Surrogate-model predictions

surrogate hybrid DFT (HSE06) run on ordered Hf0.5Zr0.5O2 (#7), Na(Zr)–Mg(Zr) pair, ordered alloy finished: binding energy (positive if they attract) (Mg_Zr(-2) + Na_Zr(-1) → Mg_Zr–Na_Zr(-3)) = 0.41 eV
estimated DFT (r2SCAN) run on HfO2 (#14), ruthenium interstitial migration, monoclinic, q = +4 finished: migration barrier = 3.21 eV
ML-estimated hybrid DFT (HSE06) run on cubic Sc2O3, P(O)–F(O) pair finished: binding energy (positive if they attract) (F_O(+1) + P_O(+5) → F_O–P_O(+6)) = -0.86 eV
ML-estimated hybrid DFT (HSE06) run on 4H-SiC, S(C)–Li(Si) pair finished: binding energy (positive if they attract) (between neutral defects) = 6.49 eV